Calculated results with some random noise added

According to approximate HSE06, the C_O-La_Hf complex in m-HfO2 (remark: the host may rearrange around C_O–La_Hf(+5); C_O–La_Hf(+5) may not be converged; the host may rearrange around C_O(+6); C_O(+6) may not be converged; the host may rearrange around La_Hf(+2)) has a pair binding energy for a Fermi level at the host's own trapped hole's level of 1.27 eV.
According to approximate HSE06, a nearest-neighbor pair of a vacancy on the Al site and substitutional Ga on the Al sublattice in θ-Al2O3 [C2/m] has a binding energy, neutral complex from neutral partners of -0.21 eV.